These notes report only estimates from a machine-learned model of what the named methods would give, not calculations or measurements. Some random noise has been added.

Using ML-predicted HSE06, we find that the binding energy of the complex (> 0 is attractive) for neutral defects for the P-Mo pair (P$_{\mathrm{O}}$–Mo$_{\mathrm{i}}$) in sinoite (disilicon dinitride oxide) is 4.5 eV.
In this work, the interfacial work of separation for an overlayer of Pd(001) on RuO<sub>2</sub>(100) (rutile type) with 1/3 ML of Zr at the buried interface (remark: this method has passed no lab check, and failed one on pairs that react) at the ML-predicted r²SCAN+rVV10 level is about 2.1 J m⁻².
Checked the ML-predicted r²SCAN+rVV10 work of adhesion (energy per area to part the interface into relaxed surfaces, leaving the impurity where the energy is lower) for an overlayer of Ti(0001) on VSi-ended V<sub>3</sub>Si(001) (A15 type) with P at a coverage of 3/4 ML at the buried interface (remark: this method has passed no lab check, and failed one on pairs that react) and got about 3.2 J m⁻².
Method: ML-predicted HSE06; property: pair stabilization energy (energy saved by combining two neutral defects into a neutral complex); structure: an added Na atom on top of the layer as a nearest neighbour of one Al atom adsorbed on the sheet in ML WS<sub>2</sub>; value: 1.25 eV.
The ML-predicted HSE06 prediction for the binding energy (positive if they attract) (between neutral defects) of the complex formed by a substitutional zirconium impurity at the silicon site and a substitutional palladium impurity at the silicon site in β-Si3N4 (P63/m, No. 176) is 1.3 eV.
[ML-predicted HSE06] The total binding energy (energy released on assembling the neutral cluster from isolated neutral defects) for a single Zn3BV defect in Si is about 5.78 eV.
The predicted E_bind (positive if bound) for neutral pair from neutral constituents for interstitial Au next to interstitial B in monoclinic ZrO2 (P21/c), using ML-predicted HSE06, is about 2.01 eV.
The value we adopt for the ML-predicted r²SCAN film-substrate work of separation (including relaxation, with the impurity remaining on the surface where it is more stable) of Mg(0001) in contact with Ti-ended Ti<sub>2</sub>AlN(0001) (211 MAX type) across an interface containing 2.0 atoms of B per square nanometre (remark: not checked against measurements) is 2.9 J m⁻².
Turning to Cu(111) bonded to MoB<sub>2</sub>(10-14) (rhombohedral MoB<sub>2</sub> type) with Cr at 0.17 monolayer coverage in between (remark: this method has passed no lab check, and failed one on pairs that react), the ML-predicted r²SCAN+rVV10 relaxed work of separation (impurity left on the energetically preferred surface) amounts to 3.3 J m⁻².
With ML-predicted r²SCAN, the segregation energy (energy change on moving the dopant from inside the semiconductor to its most stable interface site) for Sb substituting for Si at the interface that Si(110) forms with Ni<sub>2</sub>Ge (remark: an idealized interface) is -1.05 eV.
Result for Ti on Si's site next to interstitial Sc in diamond cubic Si (Fd-3m), ML-predicted HSE06 level, binding energy (positive if they attract) (between neutral defects): 1.50 eV.
